About these data: all values are estimated by a machine-learned model of the named method and are neither calculated nor measured. Some random noise has been added.

For an overlayer of Mo(110) on X1 oxyorthosilicate-structured La2SiO5(-101) with boron at 0.43 monolayer coverage at the buried interface (remark: not checked against measurements), we find the ML-predicted r²SCAN impurity-modified work of separation to be 0.78 J/m2.
The ML-predicted r²SCAN prediction for the work of separation (relaxed separated slabs minus the joined interface, per unit area, with the impurity on its preferred side) of Cu(001) on FeSi-structured CoSi(110) with a sheet density of 7.4e14 hydrogen atoms per cm² trapped beneath the film (remark: not checked against measurements) is 2.12 J/m2.
The predicted E_bind for neutral pair from neutral constituents (isolated defects minus complex) for the Mn_Ge-Cl_i complex in quartz-type GeO2, using ML-predicted HSE06, is about 2.2 eV.
The ML-predicted HSE06 result for the E_b for neutral defects (energy released on pairing) of the chlorine–chlorine complex (Cl_N–Cl_i) in zinc-blende BN is 3.42 eV.
The short answer is that the ML-predicted HSE06 binding energy (> 0 is attractive) for neutral pair from neutral constituents for Cd on Si's site next to interstitial Ta in zinc-blende SiGe (F-43m, an ordered alloy) is 1.9 eV.
What does ML-predicted HSE06 give for the binding energy (positive if they attract) (between neutral defects) of a pair made of interstitial chlorine and gold on the aluminum site ($\mathrm{Cl_{i}}$–$\mathrm{Au_{Al}}$) in zinc-blende aluminum arsenide (F-43m)? about 1.10 eV.
Our ML-predicted HSE06 estimate of the total binding energy (energy released on assembling the neutral cluster from isolated neutral defects) for the vacancy-dopant cluster InSe3V in diamond cubic Si is 9.1 eV.
The binding energy E$_b$ (isolated defects minus complex) for neutral defects that ML-predicted HSE06 assigns to a Bi dopant on a Si site paired with a Sb dopant on a Ge site (BiSi–SbGe) in zincblende SiGe (an ordered alloy) is 0.1 eV.
Checked the ML-predicted HSE06 association energy (neutral pair from neutral constituents, positive = bound) for a complex of an Au interstitial and a substitutional Re atom in α-germanium and got 0.67 eV.
